Surrogate-model predictions

Within ML-r2SCAN+rVV10, a tetragonal ZrH₂(112)/trigonal La₂O₃(0001) stack (remark: this method failed a lab check: work of separation) is found to have a work of separation of 1.78 J/m².
Within ML-r2SCAN+rVV10, Mg(0001)/N-terminated δ-MoN-type MoN(112̄0) (remark: this method has passed no lab check, and failed one on pairs that react) is found to have a work of separation of 1.84 J/m².
a cubic Ta(110)/tetragonal WSi₂(101) stack was studied in ML-r2SCAN+rVV10, where its work of separation equals 4.52 J/m².
Within ML-r2SCAN+rVV10, a tetragonal IrO₂(100)/orthorhombic Bi₂GeO₅(100) stack (remark: this method failed a lab check: work of separation) is found to have a work of separation of 2.69 J/m².
Within ML-r2SCAN+rVV10, P63/mmc AuSn(10-10) on R-3m KNdS2(0001) (remark: this method failed a lab check: work of separation) is found to have a work of separation of 0.44 J/m².
Fd-3m LaNi2(111) on R-3m GeSb2Te4(0001) was studied in ML-r2SCAN+rVV10 (remark: this method failed a lab check: work of separation), where its work of separation equals 1.65 J/m².
Within ML-r2SCAN+rVV10, Pm-3m RbCaF3(110) on Imma Zn2SnO4(100) [spinel (110)] is found to have a work of separation of 1.44 J/m².
Within ML-r2SCAN+rVV10, I4/mmm TaNi2(112) on Pm-3n Mo3Ge(100) is found to have a work of separation of 4.82 J/m².
a cubic Ta(110)/tetragonal AgAlS₂(101) stack was studied in ML-r2SCAN+rVV10 (remark: this method failed a lab check: work of separation), where its work of separation equals 2.39 J/m².
Sr(001)/fluorite-type BaF₂(110) was studied in ML-r2SCAN+rVV10 (remark: this method failed a lab check: a work of adhesion's change between two substrates), where its work of separation equals 0.65 J/m².
Within ML-r2SCAN+rVV10, Zr(0001) on Mo2C(110) (ζ-Fe2N structure) (remark: this method has passed no lab check, and failed one on pairs that react) is found to have a work of separation of 4.81 J/m².
a tetragonal Sn(110)/cubic NaBr(100) stack was studied in ML-r2SCAN+rVV10 (remark: this method failed a lab check: work of separation), where its work of separation equals 0.26 J/m².
Within ML-r2SCAN+rVV10, an orthorhombic ZrGe₂(021)/cubic CdS(110) stack (remark: this method failed a lab check: work of separation) is found to have a work of separation of 0.74 J/m².
Within ML-r2SCAN+rVV10, a hexagonal WB₂(0001)/cubic Nb₃Pt(110) stack is found to have a work of separation of 5.18 J/m².
a cubic ZrB₁₂(110)/cubic Nb₃Pt(110) stack was studied in ML-r2SCAN+rVV10, where its work of separation equals 5.71 J/m².
Within ML-r2SCAN+rVV10, Ccce AuSn4(001) on P42/mnm TiO2(101) (remark: this method failed a lab check: work of separation) is found to have a work of separation of 0.58 J/m².